Compound & Symmetry & Method & Fermi-surface rms average of vF [×10⁵ m/s] \\
\hline
SrNiRuP2 & I-4m2 & ML-DFT-r2SCAN & 4.41 \\
Ti3Co2AuZn3 & F-43m & ML-DFT-r2SCAN & 2.02 \\
Ti6Ga5 & C2/m & ML-DFT-r2SCAN & 1.80 \\
Pt2ZnGe2 & Cmcm & ML-DFT-r2SCAN & 7.53 \\
Sc2Zr5Ir2Sb & P4/mbm & ML-DFT-r2SCAN & 2.15 \\
Y3PtAu2In3 & P21 & ML-DFT-r2SCAN & 4.75 \\
Ba2YbReO6 & Fm-3m & ML-DFT-r2SCAN & 1.52 \\
Mg6Ag3Ge & P21/m & ML-DFT-r2SCAN & 7.44 \\
La4Sc2TeSe & P2/m & ML-r2SCAN+rVV10 & 2.53 \\
MoCo2Rh & Amm2 & ML-DFT-r2SCAN & 2.52 \\
Hf3Fe19SiGe12 & I4mm & ML-DFT-r2SCAN & 1.78 \\
La2NiGa10 & I4/mmm & ML-DFT-r2SCAN & 6.56 \\
MoRh5Pt6 & Immm & ML-DFT-r2SCAN & 3.00 \\
Y3Mg17Sn2Pt9 & F-43m & ML-DFT-r2SCAN & 3.83 \\
MoIr2Co & Ama2 & ML-DFT-r2SCAN & 2.82 \\
NaNbSe2 & R-3m & ML-DFT-r2SCAN & 3.31 \\
AuSn3Se4 & I4/mmm & ML-r2SCAN+rVV10 & 6.56 \\
Sc4RhCu2Zn & R-3m & ML-DFT-r2SCAN & 4.48 \\
LaMg8Cu4 & I4/mmm & ML-DFT-r2SCAN & 4.63 \\
Pd4Rh3Bi2 & P-3m1 & ML-DFT-r2SCAN & 3.11 \\
La7Pt3 & P63mc & ML-DFT-r2SCAN & 1.85 \\
CrAu12Ni3 & P4/mmm & ML-DFT-r2SCAN & 5.94 \\
LaMgSb6 & P4/mmm & ML-DFT-r2SCAN & 7.89 \\
Pt5Ga3 & Cmmm & ML-DFT-r2SCAN & 5.98 \\
Y6AgSe2S3 & C2/m & ML-r2SCAN+rVV10 & 4.07 \\
CaNi3Sb12Pt & P-3m1 & ML-DFT-r2SCAN & 4.29 \\
ErNi2AlAs & P4/nmm & ML-DFT-r2SCAN & 4.96 \\
Li2Mn6Co3As2Rh7 & P4/mmm & ML-DFT-r2SCAN & 3.67 \\
Rh6GaAl5 & Cmmm & ML-DFT-r2SCAN & 7.12 \\
La6Mg8Ga3Ag2 & C2/m & ML-DFT-r2SCAN & 2.73 \\
Ra4Se3 & R-3m & ML-r2SCAN+rVV10 & 3.13 \\
Li6Y2V3In4Fe & Imm2 & ML-DFT-r2SCAN & 2.38 \\